ML estimates for known or invented materials (not calculations):

We ran ML-DFT-r2SCAN on LaRh6GaGe3 (space group P-1, no. 2) and found that its shear modulus is 66 GPa.

We ran ML-DFT-r2SCAN on Y4Rh9Ge5 (space group R-3m, no. 166) and found that its ρ(300 K) is 52 μΩ cm.